Surrogate-model predictions

ML-estimated DFT-HSE06 gives carbon-vacancy-assisted migration of carbon-site bismuth in 4H-silicon carbide [P6₃mc, no. 186] (doubly negative) a migration barrier of 4.3 eV.

ML-predicted DFT-r2SCAN gives diffusion of interstitial molybdenum in orthorhombic disilicon dinitride oxide [Cmc2₁, no. 36] (triply positive) a migration barrier of 0.98 eV.

ML-estimated DFT-r2SCAN gives diffusion of interstitial antimony in tetragonal zirconia [P4₂/nmc, no. 137] (triply positive) a migration barrier of 1.86 eV.

ML-predicted DFT-r2SCAN gives diffusion of interstitial selenium in rhombohedral yttrium oxyfluoride [R3̄m, no. 166] (doubly negative) a migration barrier of 1.58 eV.